Estimated by a model fitted to DFT

Compound & System & Method & Migration barrier [eV] \\
\hline
polar orthorhombic HfO2 & Si(i) in the -2 charge state & ML-r2SCAN & 0.94 \\